ML estimates for possibly hypothetical materials:

Ca3MnAu2Al6 (space group #166)
functional: ML-r2SCAN meta-GGA
plasma frequency: 3.75 eV

Ag2MoF8 (space group P-1), (001) surface
functional: ML-r2SCAN meta-GGA
ionization potential: 7.67 eV

AlAs/In0.25Al0.5Ga0.25P on In0.25Al0.75As(001)
functional: ML-HSE06 with spin–orbit coupling
remark: this method failed a lab check
hole barrier from the first layer into the second: 0.06 eV

Fe18SnIr2Ru9 (space group #143)
functional: ML-r2SCAN meta-GGA
shear modulus: 93 GPa

ML MoSi2N4 contacted by Td-MoTe2
functional: ML-r²SCAN+rVV10 with HSE06 band edges
remark: this method failed a lab check
electron barrier: 1.03 eV

LiBaAl3N4 (space group #8)
functional: ML-r²SCAN+rVV10
formation energy: -1.33 eV per atom

LaScCu2As4 (space group #99)
functional: ML-r2SCAN meta-GGA
formation energy: -0.87 eV per atom

Ra2WO5 (space group #99)
functional: ML-r2SCAN meta-GGA
remark: without LO-TO splitting
highest zone-center phonon frequency: 851 cm⁻¹

IrSn on Ge(111)
functional: ML-r2SCAN meta-GGA
interface energy: 0.42 J/m²

ZnGa3ON3 (space group #1), Fe_Zn
functional: ML-HSE06 hybrid DFT
remark: further charges may be stable
transition level above valence band (+1/0): 1.55 eV

AgInCr4Se8 (space group #216), V_Se
functional: ML-DD-RSH-CAM
remark: further charges may be stable
transition level above valence band (+1/0): 0.65 eV

amorphous Fe0.75B0.19Si0.06
functional: ML-r2SCAN meta-GGA
remark: a learned potential made the glass
formation energy: -0.01 eV/atom